ML estimates for possibly hypothetical materials:

compound; space group; case; theory; remark; result
(211)-oriented cubic Zr4Sn3 surface; I-43d, #220; -; ML-r²SCAN; -; workfunction 3.85 eV
tetragonal Li4ZnBeO4; I-42m, #121; -; ML-r²SCAN; -; bulk modulus B_0 121 GPa
amorphous Ga26As13Sb8Se53; -; -; ML-r²SCAN with HSE06's shift; "a learned potential made the glass; this method failed a lab check"; estimated Tauc band gap 1.46 eV
monoclinic NaLa2In2Si; Cm, #8; -; ML-r²SCAN; -; estimated band-gap energy 0.00 eV
cubic Ti6CrTe; Pm-3, #200; neutral missing Ti atom, Ti-rich; ML-r²SCAN; -; E_form 1.55 eV
tetragonal Sr2Pt3In5; P-4m2, #115; -; ML-r²SCAN; -; modulus of rigidity (G) 20.3 GPa
amorphous Ta0.5Al0.5O1.66N0.226; -; -; an ML model of a learned potential; -; mass density ρ_m 5.68 g/cm3
tetragonal GdCo2Zn4; I4/mmm, #139; -; ML-r²SCAN; -; modulus of rigidity (G) 53 GPa
tetragonal Ho3LuV4O16; P4/nbm, #125; -; ML-HSE; -; optical permittivity ε_opt 4.05
hexagonal Sc2InN3; P63/mcm, #193; missing Sc atom, in the growth regime where the defect forms most readily; ML-r²SCAN with HSE06 band edges; further charges may be stable; formation energy ΔE_f with the Fermi level at the center of the bandgap 4.34 eV
orthorhombic Ba2Cu3Se5; Cmmm, #65; neutral missing Se atom, Se-rich; ML-r²SCAN; -; E_form 0.97 eV
CaTiO3 (010) [Pnma] covered by BaZnF4 (010) [Cmc21]; -; -; ML-r²SCAN+rVV10; this method failed a lab check; separation work 1.02 J/m²